Surrogate-model predictions

TaC (100) [Fm$\bar{3}$m] deposited on CaH$_2$ (100) [Pnma] by ML-r2SCAN+rVV10 (remark: this method failed a lab check: work of separation) => interface separation energy 1.71 J/m²
ZrTe$_2$ (0001) [P$\bar{3}$m1] deposited on TaN (100) [Fm$\bar{3}$m] by ML-r2SCAN+rVV10 => interface separation energy 1.03 J/m²
Ba$_4$As$_2$O (001) [I4/mmm] deposited on CsAuCl$_3$ (001) [I4/mmm] by ML-r2SCAN+rVV10 => interface separation energy 0.64 J/m²
ZrOS (100) [P2$_1$3] deposited on AlInAs$_2$ (001) [P$\bar{4}$m2] [zincblende (100)] by ML-r2SCAN+rVV10 => interface separation energy 1.67 J/m²
HgIn (10$\bar{1}$4) [R$\bar{3}$m] deposited on Mg$_2$Si (110) [Fm$\bar{3}$m] by ML-r2SCAN+rVV10 (remark: this method failed a lab check: work of separation) => interface separation energy 1.23 J/m²
ScB$_2$ (11$\bar{2}$0) [P6/mmm] deposited on WC (10$\bar{1}$0) [P$\bar{6}$m2] by ML-r2SCAN+rVV10 => interface separation energy 4.3 J/m²
BN (111)A [F$\bar{4}$3m] deposited on BaAgP (0001) [P6$_3$/mmc] by ML-r2SCAN+rVV10 => interface separation energy 1.1 J/m²
Li (110) [Im$\bar{3}$m] deposited on SrGa$_4$ (112) [I4/mmm] by ML-r2SCAN+rVV10 => interface separation energy 1.42 J/m²
NiSb$_2$ (010) [Pnnm] deposited on Li$_2$S (111) [Fm$\bar{3}$m] by ML-r2SCAN+rVV10 (remark: this method failed a lab check: work of separation) => interface separation energy 0.33 J/m²
I4/mcm CoSn2(101) on I-4 ZnGa2S4(100) by ML-r2SCAN+rVV10 (remark: this method failed a lab check: work of separation) => interface separation energy 0.71 J/m²
Ir$_2$P (110) [Fm$\bar{3}$m] deposited on MoN (10$\bar{1}$0) [P6$_3$mc] by ML-r2SCAN+rVV10 => interface separation energy 3.42 J/m²
Ir (111)–Li$_2$O (110) (antifluorite structure) interface by ML-r2SCAN+rVV10 (remark: this method failed a lab check: a work of adhesion's change between two substrates) => work of interfacial separation per unit area 1.46 J/m²
Pa-3 PdSb2(110) on Pm-3m Ca3SnO(110) by ML-r2SCAN+rVV10 (remark: this method failed a lab check: work of separation) => interface separation energy 1.7 J/m²
Y$_3$Ge$_5$ (010) [Fdd2] deposited on PdSi (101) [Pnma] by ML-r2SCAN+rVV10 => interface separation energy 1.84 J/m²
In (101) [I4/mmm] deposited on CaZn$_2$P$_2$ (0001) [P$\bar{3}$m1] by ML-r2SCAN+rVV10 (remark: this method failed a lab check: work of separation) => interface separation energy 0.8 J/m²
SiSe$_2$ (110) [Ibam] deposited on Si (100) [Fd$\bar{3}$m] by ML-r2SCAN+rVV10 => interface separation energy 0.4 J/m²
Ag (100) [Fm$\bar{3}$m] deposited on VTc (100) [Pm$\bar{3}$m] by ML-r2SCAN+rVV10 => interface separation energy 3.65 J/m²
Ru (0001)–ZrSi (111) (FeB structure) interface by ML-r2SCAN+rVV10 (remark: this method has passed no lab check, and failed one on pairs that react) => work of interfacial separation per unit area 4.08 J/m²
P63/mmc C(0001) on Cmcm InPO4(112) by ML-r2SCAN+rVV10 (remark: this method failed a lab check: work of separation) => interface separation energy 0.28 J/m²
Sb (0001) [R$\bar{3}$m] deposited on NiSb (10$\bar{1}$1) [P6$_3$/mmc] by ML-r2SCAN+rVV10 => interface separation energy 1.2 J/m²
ZrN (100) [Fm$\bar{3}$m] deposited on TaON (100) [P2$_1$/c] by ML-r2SCAN+rVV10 (remark: this method failed a lab check: work of separation) => interface separation energy 1.96 J/m²
Ca$_2$SnO$_4$ (111) [Pbam] deposited on SrCN$_2$ (01$\bar{1}$2) [R$\bar{3}$m] by ML-r2SCAN+rVV10 => interface separation energy 0.85 J/m²
RuP$_2$ (101) [Pnnm] deposited on SrHfO$_3$ (010) [Pnma] by ML-r2SCAN+rVV10 => interface separation energy 1.61 J/m²
Fe (100) [Im$\bar{3}$m] deposited on Ni$_3$Sn$_4$ (001) [C2/m] by ML-r2SCAN+rVV10 => interface separation energy 3.78 J/m²
ScPO$_4$ (100) [I4$_1$/amd] deposited on WSe$_2$ (0001) [P6$_3$/mmc] by ML-r2SCAN+rVV10 => interface separation energy 0.32 J/m²
Hf (0001)–Li$_2$O (110) (antifluorite structure) interface by ML-r2SCAN+rVV10 (remark: this method failed a lab check: a work of adhesion's change between two substrates) => work of interfacial separation per unit area 1.63 J/m²
Pnma IrSi(011) on P63/mmc Hf(10-11) by ML-r2SCAN+rVV10 => interface separation energy 4.46 J/m²
Fm-3m TiC(100) on P63/mmc Be(10-10) by ML-r2SCAN+rVV10 => interface separation energy 2.65 J/m²
NaErS$_2$ (10$\bar{1}$1) [R$\bar{3}$m] deposited on CaMg$_2$N$_2$ (0001) [P$\bar{3}$m1] by ML-r2SCAN+rVV10 => interface separation energy 0.73 J/m²
FePd (001) [P4/mmm] deposited on PtSi (101) [Pnma] by ML-r2SCAN+rVV10 => interface separation energy 3.56 J/m²
BaMoO$_3$ (111) [Pm$\bar{3}$m] deposited on SnO$_2$ (101) [P4$_2$/mnm] by ML-r2SCAN+rVV10 (remark: this method failed a lab check: work of separation) => interface separation energy 3.91 J/m²
Pt$_5$Se$_4$ (001) [P2$_1$/c] deposited on RhSi (111) [P2$_1$3] by ML-r2SCAN+rVV10 => interface separation energy 1.99 J/m²